{"formula": "β-Al0.5In0.5GaO3/β-Al0.25Ga1.75O3 on β-Al0.5In0.25Ga1.25O3(001)", "xc": "an ML model of a dielectric-dependent hybrid + SOC", "remark": "this method failed a lab check", "valence band discontinuity ΔEv (positive if higher in β-Al0.5In0.5GaO3) [eV]": 0.19}
{"formula": "BaGaAlTe4", "sg": "P4/nbm", "case": "Ga vacancy", "xc": "ML-DD-RSH-CAM", "remark": "further charges may be stable", "(0/-) defect level above the top of the valence band [eV]": 1.08}
{"formula": "cubic Cs2NaIr(CN)6", "sg": "Fm-3m", "xc": "ML-DD-r²SCANH with spin-orbit coupling", "predicted band-gap energy [eV]": 9.01}
{"formula": "amorphous Sb21Si13S66", "xc": "an ML model of a learned potential", "density ρ [g/cm^3]": 2.93}
{"formula": "interface of Mg0.6875Hg0.3125Se with InP, coherently strained to (001)-oriented InP", "xc": "ML-HSE06 + SOC", "remark": "this method failed a lab check", "conduction band discontinuity ΔEc (positive if higher in InP) [eV]": 0.05}
{"formula": "Ge22Sb9Se23S46 glass", "xc": "an ML model of a learned potential", "density ρ [g/cm^3]": 3.27}
{"formula": "66.3SiO2·20.5Al2O3·13.3TiO2 glass", "xc": "ML-r²SCAN+rVV10", "remark": "a learned potential made the glass", "density ρ [g/cm^3]": 2.58}
{"formula": "orthorhombic lanthanum terbium titanium oxide La2TbTiO6", "sg": "Pmn2_1", "xc": "ML-r²SCAN+U", "effective mass of electrons [mₑ]": 3.7}
{"formula": "MoW/a-HfSiO4", "xc": "ML-DFT (r2SCAN)", "remark": "a learned potential made the glass", "unrelaxed interfacial separation energy per unit area [J/m^2]": 1.75}
{"formula": "monoclinic intermetallic Mn3Nb4Al24Rh2", "sg": "P2/m", "xc": "ML-DFT (r2SCAN)", "intraband plasma frequency [eV]": 2.08}
{"formula": "CsLa3Te4", "sg": "P-3m1", "xc": "ML-DFT (r2SCAN)", "shear modulus μ [GPa]": 17.6}
{"formula": "cubic CaTe(100)/hexagonal TaB2(10-11) interface", "xc": "ML-r²SCAN+rVV10", "remark": "this method failed a lab check", "work per unit area to separate the interface into two free surfaces [J/m^2]": 0.84}
{"formula": "Mg51Ga16Te33 glass", "xc": "ML-r²SCAN+rVV10", "remark": "a learned potential made the glass", "Young modulus [GPa]": 43.0}
{"formula": "rhombohedral InGaZnO4(11-20) contacted by tetragonal FePd(101)", "xc": "ML-r²SCAN+rVV10 with HSE06 band edges", "remark": "this method failed a lab check", "Ec − EF at the interface [eV]": 0.19}
{"formula": "cubic intermetallic Pd2TaGa", "sg": "F-43m", "xc": "ML-r²SCAN, quasi-harmonic to first order", "r²SCAN orientation-averaged coefficient of linear thermal expansion at room temperature [×10⁻⁶ K⁻¹]": 11.7}
{"formula": "TmAg2O4", "sg": "C2/c", "xc": "ML-DFT (r2SCAN)", "hole mass [mₑ]": 7.1}
{"formula": "akdalaite (Al5O7(OH))", "xc": "ML-DFT (r2SCAN)", "ε∞": 2.95}
{"formula": "AlN(000-1) with a PdSn overlayer", "xc": "ML-DFT (r2SCAN)", "interfacial energy γ [J/m^2]": 2.18}
{"formula": "tetragonal intermetallic CaTh4Pd15", "sg": "P4/mmm", "xc": "ML-DFT (r2SCAN)", "intraband plasma frequency [eV]": 3.48}
{"formula": "zircon-type CaCrO4(110)/wurtz-stannite Cu2MgSiS4(010) interface, fit 2", "xc": "ML-r²SCAN+rVV10", "remark": "this method failed a lab check", "work per unit area to separate the interface into two free surfaces [J/m^2]": 0.52}
{"formula": "HoYNi", "sg": "Cmcm", "xc": "ML-DFT (r2SCAN)", "ΔEf [eV atom⁻¹]": -0.28}
{"formula": "hexagonal CdS(10-10)/hexagonal GaS(0001) interface", "xc": "ML-r²SCAN+rVV10", "remark": "this method failed a lab check", "work per unit area to separate the interface into two free surfaces [J/m^2]": 0.25}
{"formula": "interface of β-Ga1.75Al0.25O3 with β-Al0.25In0.5Ga1.25O3, coherently strained to (010)-oriented β-Al0.5In0.5GaO3", "xc": "an ML model of a dielectric-dependent hybrid + SOC", "remark": "this method failed a lab check", "valence band discontinuity ΔEv (positive if higher in β-Al0.25Ga1.75O3) [eV]": -0.04}
{"formula": "Pd in Al at 400 K", "xc": "ML-DFT (r2SCAN)", "intergranular segregation free energy [eV]": -0.40}